Surrogate-model predictions

{"compound": "cubic ZnSe", "system": "(Ga_Se–Mg_Zn) defect complex", "method": "estimated hybrid DFT (HSE06)", "remark": "shallow levels aren't counted", "donor level (1+/0) above Ev [eV]": 0.63}
{"compound": "4H-SiC", "space_group": "P63mc", "system": "Ga on C's site next to N on C's site", "method": "ML-estimated hybrid DFT (HSE06)", "remark": "shallow levels aren't counted", "donor level (1+/0) above Ev [eV]": 0.79}
{"compound": "beta-Si₃N₄", "space_group": "P6₃/m, No. 176", "system": "(Na_Si–V_Si) defect complex", "method": "estimated hybrid DFT (HSE06)", "remark": "shallow levels aren't counted", "transition level (6−/7−) above Ev [eV]": 4.3}
{"compound": "ferroelectric orthorhombic HfO₂", "system": "(Lu_Hf–Ta_Hf) defect complex", "method": "ML-hybrid DFT (HSE06)", "remark": "shallow levels aren't counted", "triple acceptor level (2−/3−) above Ev [eV]": 5.38}
{"compound": "sapphire (Al₂O₃)", "system": "(Ca_Al–Fe_Al) defect complex", "method": "ML-estimated hybrid DFT (HSE06)", "remark": "shallow levels aren't counted", "double donor level (2+/1+) above Ev [eV]": 0.24}
{"compound": "alpha-quartz SiO2", "space_group": "P3221", "system": "Hf on Si's site next to interstitial C", "method": "ML-estimated hybrid DFT (HSE06)", "remark": "shallow levels aren't counted", "acceptor ionization energy (0/1−) [eV]": 5.21}
{"compound": "monoclinic ZnGaInO₄", "space_group": "P2/m, No. 10", "system": "(Ag_In–Beᵢ) defect complex, modeled as an ordered alloy", "method": "ML-hybrid DFT (HSE06)", "remark": "shallow levels aren't counted", "donor level (1+/0) above Ev [eV]": 0.54}
{"compound": "hafnon (HfSiO₄)", "system": "(La_Si–Mg_Hf) defect complex", "method": "estimated hybrid DFT (HSE06)", "remark": "shallow levels aren't counted", "triple acceptor level (2−/3−) above Ev [eV]": 2.75}
{"compound": "2H-WSe2", "space_group": "P63/mmc", "system": "C on Se's site next to F on Se's site", "method": "ML-hybrid DFT (HSE06)", "remark": "shallow levels aren't counted", "acceptor ionization energy (0/1−) [eV]": 0.57}
{"compound": "monoclinic ZrO₂", "space_group": "P2₁/c, No. 14", "system": "(Fᵢ–Nᵢ) defect complex", "method": "surrogate hybrid DFT (HSE06)", "remark": "shallow levels aren't counted", "double donor level (2+/1+) above Ev [eV]": 1.46}
{"compound": "anatase TiO₂", "system": "(Ca_Ti–Sb_Ti) defect complex", "method": "ML-hybrid DFT (HSE06)", "remark": "shallow levels aren't counted", "transition level (1+/1−) above Ev [eV]": 1.17}
{"compound": "diamond-cubic Ge", "space_group": "Fd-3m, No. 227", "system": "(As_Ge–Cuᵢ) defect complex", "method": "estimated hybrid DFT (HSE06)", "remark": "shallow levels aren't counted", "transition level (2+/0) above Ev [eV]": 0.55}